{"compound": "ZnFBr2", "space_group": "C2, monoclinic", "method": "ML-r2SCAN", "formation energy [eV per atom]": -1.3}
{"compound": "GaBr3O9", "space_group": "P63, hexagonal", "system": "Eu_Ga", "method": "ML-r2SCAN with HSE06 band edges", "remark": "further charges may be stable", "transition level above valence band (0/-1) [eV]": 3.9}
{"compound": "CdS(10-10) covered by Ta2Se", "method": "ML-r2SCAN", "interface energy [J/m²]": -0.1}
{"compound": "Nd6BO6N3", "space_group": "Cmcm", "system": "(100) surface, from the bulk band edges", "method": "ML-r2SCAN", "remark": "4f levels left out", "ionization potential [eV]": 3.6}
{"compound": "Ba6SbP3S2", "space_group": "C2/m", "method": "ML-r2SCAN", "shear modulus [GPa]": 21}
{"compound": "molybdenum triselenide (MoSe3)", "space_group": "P2, monoclinic", "method": "ML-r2SCAN+rVV10", "estimated band gap [eV]": 1.0}
{"compound": "ZnNi3Te16H4Ir4Au4", "space_group": "P-1, triclinic", "system": "vanadium-for-Ir substitution", "method": "ML-HSE06", "remark": "further charges may be stable", "transition level above valence band (0/-1) [eV]": 0.4}
{"compound": "TiAlLaBaO6", "space_group": "P4/nmm, tetragonal", "system": "H_i", "method": "an ML model of the study of a defect (r2SCAN, against HSE06's band edges, with one trapped carrier's self-interaction removed)", "remark": "further charges may be stable", "defect's formation energy in mid-gap, under the growth that favours it [eV]": 1.0}
{"compound": "MnSrB2O5", "space_group": "P21/c, monoclinic", "method": "ML-r2SCAN+U", "mean electron effective mass [electron masses]": 0.5}
{"compound": "Li3Mo2O8", "space_group": "I4/mmm, tetragonal", "method": "ML-r2SCAN", "shear modulus [GPa]": 23}
{"compound": "non-crystalline In24Ge17Te30Se29", "method": "ML-r2SCAN", "remark": "a learned potential made the glass", "static dielectric constant": 21}
{"compound": "CuSc2Sb", "space_group": "I4/mmm, tetragonal", "method": "ML-r2SCAN", "shear modulus [GPa]": 41}